Predictions of a model fitted to DFT.

Calculations on a-As$_8$Te$_{92}$ with ML-r²SCAN+rVV10 (remark: a learned potential made the glass) yield a formation energy of 0.1 eV per atom.